Estimated by a model fitted to DFT

With estimated r2SCAN+rVV10, we obtain for W(100) [Im-3m] deposited on Zn(10-10) [P6_3/mmc] an interface separation energy of 3.65 J/m2.
Calculations on Ba2HfS4(001) [I4/mmm] deposited on Bi12SiO20(100) [I23] with estimated r2SCAN+rVV10 yield an interface separation energy of 0.7 J/m2.
Calculations on Fm-3m ZrB12(111) on Fm-3m Co2MnAl(111) with estimated r2SCAN+rVV10 yield an interface separation energy of 5.19 J/m2.
With estimated r2SCAN+rVV10, we obtain for I4/mcm W5Si3(101) on Fm-3m DyH2(110) an interface separation energy of 2.74 J/m2.
Calculations on YB2(11-20) [P6/mmm] deposited on V6Si5(011) [Ibam] with estimated r2SCAN+rVV10 yield an interface separation energy of 3.11 J/m2.
Calculations on Cu3Au(111) [Pm-3m] deposited on SrF2(111) [Fm-3m] with estimated r2SCAN+rVV10 (remark: this method failed a lab check: work of separation) yield an interface separation energy of 0.47 J/m2.
With estimated r2SCAN+rVV10, we obtain for LuMg(100) [Pm-3m] deposited on Co2Si(001) [Pnma] an interface separation energy of 4.32 J/m2.
With estimated r2SCAN+rVV10, we obtain for HfSe3(101) [P2_1/m] deposited on Er2O2Se(0001) [P-3m1] an interface separation energy of 0.46 J/m2.
Calculations on HfSi(110) [Pnma] deposited on LaNi2(100) [Fd-3m] with estimated r2SCAN+rVV10 yield an interface separation energy of 3.21 J/m2.
With estimated r2SCAN+rVV10, we obtain for CuZn(110) on PbWO4(101) (scheelite structure) (remark: this method failed a lab check: a work of adhesion's change between two substrates) a work of interfacial separation per unit area of 0.54 J/m2.
Calculations on K(110) on TiSi2(010) (C49 type) with estimated r2SCAN+rVV10 (remark: this method has passed no lab check, and failed one on pairs that react) yield a work of interfacial separation per unit area of 0.97 J/m2.
Calculations on AlInAs2(112) [P-4m2] [zincblende (110)] deposited on IrAs3(110) [Im-3] with estimated r2SCAN+rVV10 yield an interface separation energy of 1.34 J/m2.
Calculations on CuAu3(110) [Pm-3m] deposited on Ag3PS4(100) [Pmn2_1] with estimated r2SCAN+rVV10 (remark: this method failed a lab check: work of separation) yield an interface separation energy of 1.23 J/m2.
With estimated r2SCAN+rVV10, we obtain for I4/mmm TiH2(101) on P63mc BeO(0001)B (remark: this method failed a lab check: work of separation) an interface separation energy of 0.85 J/m2.
With estimated r2SCAN+rVV10, we obtain for C2/m CuAl(001) on R-3m Cs2O(10-14) (remark: this method failed a lab check: work of separation) an interface separation energy of 0.94 J/m2.
Calculations on TaN(10-10) [P-6m2] deposited on LaS(100) [Fm-3m] with estimated r2SCAN+rVV10 yield an interface separation energy of 1.97 J/m2.